Estimates, from a fitted model

compound | ML-estimated Debye temperature θ_D [K]
Na2Ge5Pt3 | 226
Y3Al | 263
Ni2H2Se2O7 | 399
MoSb2 | 301
Ti0.85V0.15N | 838
YCu3Al9 | 499
Y2PCoO6 (Pnma) | 508
La6CoTe2 | 170
W0.04Mo0.96Ni2 | 450
LaRu4Al8 (I4/mmm) | 424
Ca2MnCu2As2N2 (I4/mmm) | 295
EuMn2 | 239
KSn2As2 | 204
Mo3Au | 310
Li3AgS2 | 348
HgPd2Se2 | 177
Ba0.89Ir3.93Os0.07P12 | 393
Nb4.77Te3.9S0.1 | 255
CeCa2 | 185
Ba0.89Ir4P11.4Ge0.6 | 404
PdCd2 | 206
Fe12B2O21 | 562
Y2B3 | 618
CsEuFe4N4 | 355